Estimates from a network trained on simulations for real and hypothetical materials:

At the ML-DFT-r2SCAN level, an amorphous SiO2–HfO2 dielectric stack incorporating a layer of Th–Be–O with cation fractions of 75% Th and 25% Be (remark: a learned potential made the glass; this method failed a lab check; the HfO2 is largely crystalline) shows a threshold voltage shift of -0.318 V.
At the ML-DFT-r2SCAN level, an amorphous SiO2–HfO2 dielectric stack incorporating a layer of U–V–O with cation fractions of 75% U and 25% V (remark: a learned potential made the glass; this method failed a lab check; the HfO2 is largely crystalline) shows a threshold voltage shift of -0.254 V.
At the ML-DFT-r2SCAN level, amorphous SiO2/HfO2 with an oxide layer of 50% In and 50% P (remark: a learned potential made the glass; this method failed a lab check; the HfO2 is largely crystalline) shows a threshold voltage shift of -0.257 V.
At the ML-DFT-r2SCAN level, an amorphous SiO2–HfO2 dielectric stack incorporating a layer of Tb–Sm–O with cation fractions of 75% Tb and 25% Sm (remark: a learned potential made the glass; this method failed a lab check; the HfO2 is largely crystalline) shows a threshold voltage shift of -0.436 V.
At the ML-DFT-r2SCAN level, an amorphous SiO2–HfO2 dielectric stack incorporating a layer of In–Na–O with cation fractions of 75% In and 25% Na (remark: a learned potential made the glass; this method failed a lab check; the HfO2 is largely crystalline) shows a threshold voltage shift of -0.648 V.
At the ML-DFT-r2SCAN level, amorphous SiO2/HfO2 with an oxide layer of 50% Ac and 50% Ge (remark: a learned potential made the glass; this method failed a lab check; the HfO2 is largely crystalline) shows a threshold voltage shift of -0.412 V.
At the ML-DFT-r2SCAN level, an amorphous SiO2–HfO2 dielectric stack incorporating a layer of Al–Pr–O with cation fractions of 75% Al and 25% Pr (remark: a learned potential made the glass; this method failed a lab check; the HfO2 is largely crystalline) shows a threshold voltage shift of -0.139 V.
At the ML-DFT-r2SCAN level, the amorphous SiO2/HfO2 interface with 3.6×10¹⁴ phosphorus atoms per cm² added as an oxide layer (remark: a learned potential made the glass; this method failed a lab check; the HfO2 is largely crystalline) shows a threshold voltage shift of -0.478 V.
At the ML-DFT-r2SCAN level, an amorphous SiO2–HfO2 dielectric stack incorporating a layer of P–Be–O with cation fractions of 75% P and 25% Be (remark: a learned potential made the glass; this method failed a lab check; the HfO2 is largely crystalline) shows a threshold voltage shift of -0.312 V.
At the ML-DFT-r2SCAN level, an amorphous SiO2–HfO2 dielectric stack incorporating a layer of Sn–Zr–O with cation fractions of 75% Sn and 25% Zr (remark: a learned potential made the glass; this method failed a lab check; the HfO2 is largely crystalline) shows a threshold voltage shift of -0.057 V.
According to ML-DFT-r2SCAN, the amorphous SiO2/HfO2 interface with 3.6×10¹⁴ cations per cm² (50% Tc, 50% Y) added as an oxide layer (remark: a learned potential made the glass; this method failed a lab check; the HfO2 is largely crystalline) has a threshold voltage shift of -0.296 V.
At the ML-DFT-r2SCAN level, an amorphous SiO2–HfO2 dielectric stack incorporating a layer of Ga–Lu–O with cation fractions of 75% Ga and 25% Lu (remark: a learned potential made the glass; this method failed a lab check; the HfO2 is largely crystalline) shows a threshold voltage shift of 0.026 V.
At the ML-DFT-r2SCAN level, an amorphous SiO2–HfO2 dielectric stack incorporating a layer of Pr–Lu–O with cation fractions of 75% Pr and 25% Lu (remark: a learned potential made the glass; this method failed a lab check; the HfO2 is largely crystalline) shows a threshold voltage shift of -0.523 V.
According to ML-DFT-r2SCAN, an amorphous SiO2–HfO2 dielectric stack incorporating a layer of P–In–O with cation fractions of 75% P and 25% In (remark: a learned potential made the glass; this method failed a lab check; the HfO2 is largely crystalline) has a threshold voltage shift of -0.386 V.
According to ML-DFT-r2SCAN, an amorphous SiO2–HfO2 dielectric stack incorporating a layer of Ge–Zr–O with cation fractions of 50% Ge and 50% Zr (remark: a learned potential made the glass; this method failed a lab check; the HfO2 is largely crystalline) has a threshold voltage shift of -0.083 V.
According to ML-DFT-r2SCAN, an amorphous SiO2–HfO2 dielectric stack incorporating a layer of Ge–Tc–O with cation fractions of 75% Ge and 25% Tc (remark: a learned potential made the glass; this method failed a lab check; the HfO2 is largely crystalline) has a threshold voltage shift of -0.177 V.
At the ML-DFT-r2SCAN level, an amorphous SiO2–HfO2 dielectric stack incorporating a layer of Ce–Ti–O with cation fractions of 75% Ce and 25% Ti (remark: a learned potential made the glass; this method failed a lab check; the HfO2 is largely crystalline) shows a threshold voltage shift of -0.449 V.
At the ML-DFT-r2SCAN level, the a-SiO2/a-HfO2 interface with ScO_x interlayer (remark: a learned potential made the glass; this method failed a lab check; the HfO2 is largely crystalline) shows a threshold voltage shift of -0.118 V.
According to ML-DFT-r2SCAN, amorphous SiO2/HfO2 with an oxide layer of 50% Al and 50% B (remark: a learned potential made the glass; this method failed a lab check; the HfO2 is largely crystalline) has a threshold voltage shift of 0.027 V.
According to ML-DFT-r2SCAN, an amorphous SiO2–HfO2 dielectric stack incorporating a layer of Ag–Sr–O with cation fractions of 50% Ag and 50% Sr (remark: a learned potential made the glass; this method failed a lab check; the HfO2 is largely crystalline) has a threshold voltage shift of -1.169 V.
According to ML-DFT-r2SCAN, an amorphous SiO2–HfO2 dielectric stack incorporating a layer of Cs–Y–O with cation fractions of 50% Cs and 50% Y (remark: a learned potential made the glass; this method failed a lab check; the HfO2 is largely crystalline) has a threshold voltage shift of -1.211 V.
At the ML-DFT-r2SCAN level, an amorphous SiO2–HfO2 dielectric stack incorporating a layer of Al–Te–O with cation fractions of 50% Al and 50% Te (remark: a learned potential made the glass; this method failed a lab check; the HfO2 is largely crystalline) shows a threshold voltage shift of -0.374 V.
At the ML-DFT-r2SCAN level, an amorphous SiO2–HfO2 dielectric stack incorporating a layer of Li–Be–O with cation fractions of 75% Li and 25% Be (remark: a learned potential made the glass; this method failed a lab check; the HfO2 is largely crystalline) shows a threshold voltage shift of -0.677 V.
At the ML-DFT-r2SCAN level, an amorphous SiO2–HfO2 dielectric stack incorporating a layer of Nd–W–O with cation fractions of 50% Nd and 50% W (remark: a learned potential made the glass; this method failed a lab check; the HfO2 is largely crystalline) shows a threshold voltage shift of -0.352 V.
At the ML-DFT-r2SCAN level, an amorphous SiO2–HfO2 dielectric stack incorporating a layer of Be–Tm–O with cation fractions of 50% Be and 50% Tm (remark: a learned potential made the glass; this method failed a lab check; the HfO2 is largely crystalline) shows a threshold voltage shift of -0.133 V.
At the ML-DFT-r2SCAN level, an amorphous SiO2–HfO2 dielectric stack incorporating a layer of Ho–Ce–O with cation fractions of 75% Ho and 25% Ce (remark: a learned potential made the glass; this method failed a lab check; the HfO2 is largely crystalline) shows a threshold voltage shift of -0.411 V.
At the ML-DFT-r2SCAN level, the amorphous SiO2/HfO2 interface with 10.9×10¹⁴ titanium atoms per cm² added as an oxide layer (remark: a learned potential made the glass; this method failed a lab check; the HfO2 is largely crystalline) shows a threshold voltage shift of -0.090 V.
According to ML-DFT-r2SCAN, an amorphous SiO2–HfO2 dielectric stack incorporating a layer of V–Sm–O with cation fractions of 75% V and 25% Sm (remark: a learned potential made the glass; this method failed a lab check; the HfO2 is largely crystalline) has a threshold voltage shift of -0.259 V.
According to ML-DFT-r2SCAN, an amorphous SiO2–HfO2 dielectric stack incorporating a layer of La–Be–O with cation fractions of 75% La and 25% Be (remark: a learned potential made the glass; this method failed a lab check; the HfO2 is largely crystalline) has a threshold voltage shift of -0.515 V.
At the ML-DFT-r2SCAN level, an amorphous SiO2–HfO2 dielectric stack incorporating a layer of Na–U–O with cation fractions of 75% Na and 25% U (remark: a learned potential made the glass; this method failed a lab check; the HfO2 is largely crystalline) shows a threshold voltage shift of -1.168 V.